Rough figures, taken from calculations and perturbed at random.

According to approximate r²SCAN, the lowest energy found at a separation of 4.16 Å relative to the nearest-neighbor pair (charge state +3) for scandium-site silicon paired with an oxygen monovacancy in C-type Sc2O3 equals about 1.40 eV.
Approximate r²SCAN predicts the lowest energy found at a separation of 5.91 Å relative to the nearest-neighbor pair (charge state 0) for indium-site silicon paired with indium-site zinc in zinc-blende InP to be about 0.00 eV.
In this work, the lowest energy found at a separation of 3.56 Å relative to the nearest-neighbor pair (charge state -2) for aluminum-site magnesium paired with oxygen-site nitrogen in α-Al2O3 (remark: Mg_Al–N_O(-2) is lower with its parts further apart) at the approximate r²SCAN level is about -0.51 eV.
For reference, the approximate r²SCAN lowest energy found at a separation of 3.79 Å relative to the nearest-neighbor pair (charge state +2) for zinc-site aluminum paired with oxygen-site fluorine in wurtzite ZnO is -0.40 eV.
With approximate r²SCAN, the lowest energy found at a separation of 5.13 Å relative to the nearest-neighbor pair (charge state +2) for indium-site germanium paired with indium-site germanium in c-In2O3 is about 0.04 eV.
